Machine-learning estimates, not calculations

Formula, Case, Theory, Remark, Transition level above valence band (-1/-2) [eV]
monoclinic HfO2, Ni-for-Hf substitution adjacent to a C-for-O substitution (Ni_Hf–C_O), ML-estimated HSE06, shallow levels aren't counted, 3.9